Neural-network predictions (not first-principles results).

Task: estimate the ML-DFT-r2SCAN result for Pd2Y3S6 (space group C2/m).
Answer: resistivity × MFP along the best axis 26 ×10⁻¹⁶ Ω m²

Task: estimate the ML-DFT-r2SCAN result for YZr$_3$S$_6$ (space group R$\bar{3}$, rhombohedral).
Answer: resistivity × MFP along the best axis 21 ×10⁻¹⁶ Ω m²

Task: estimate the ML-DFT-r2SCAN result for YRh$_4$In$_6$ (space group Cm, monoclinic).
Answer: resistivity × MFP along the best axis 14 ×10⁻¹⁶ Ω m²

Task: estimate the ML-DFT-r2SCAN result for Ti6FeZn (space group I4/mmm).
Answer: resistivity × MFP along the best axis 15 ×10⁻¹⁶ Ω m²

Q: What does ML-DFT-r2SCAN give for TmP$_3$ (space group P6$_3$/mmc, hexagonal)?
A: The resistivity × MFP along the best axis is 93 ×10⁻¹⁶ Ω m².

Task: estimate the ML-DFT-r2SCAN result for Ca5In2Sn2 (space group Cmce).
Answer: resistivity × MFP along the best axis 23 ×10⁻¹⁶ Ω m²

Q: What does ML-DFT-r2SCAN give for Sr$_3$In$_2$Ir$_9$ (space group Immm, orthorhombic)?
A: The resistivity × MFP along the best axis is 14 ×10⁻¹⁶ Ω m².

Task: estimate the ML-DFT-r2SCAN result for La$_3$Pt$_4$Ge$_2$ (space group C2/m, monoclinic).
Answer: resistivity × MFP along the best axis 16 ×10⁻¹⁶ Ω m²

Task: estimate the ML-DFT-r2SCAN result for Eu$_2$RuVSe$_2$S$_2$ (space group P3m1, trigonal).
Answer: resistivity × MFP along the best axis 50 ×10⁻¹⁶ Ω m²

Q: What does ML-DFT-r2SCAN give for VPd4Au (space group Pmmm)?
A: The resistivity × MFP along the best axis is 11 ×10⁻¹⁶ Ω m².

Task: estimate the ML-DFT-r2SCAN result for LiLa2Ge4V2 (space group P6/mmm).
Answer: resistivity × MFP along the best axis 35 ×10⁻¹⁶ Ω m²

Q: What does ML-DFT-r2SCAN give for Sc$_3$Ag$_4$Sn$_4$ (space group Immm, orthorhombic)?
A: The resistivity × MFP along the best axis is 23 ×10⁻¹⁶ Ω m².

Task: estimate the ML-DFT-r2SCAN result for Fe$_4$Co$_4$Mg$_5$ (space group I4/m, tetragonal).
Answer: resistivity × MFP along the best axis 13 ×10⁻¹⁶ Ω m²

Q: What does ML-DFT-r2SCAN give for BaCo6Ga6 (space group Immm)?
A: The resistivity × MFP along the best axis is 13 ×10⁻¹⁶ Ω m².

Q: What does ML-DFT-r2SCAN give for CaY3In4 (space group P4/mmm)?
A: The resistivity × MFP along the best axis is 19 ×10⁻¹⁶ Ω m².

Task: estimate the ML-DFT-r2SCAN result for ScCr2CuSn2Zn3 (space group Amm2).
Answer: resistivity × MFP along the best axis 22 ×10⁻¹⁶ Ω m²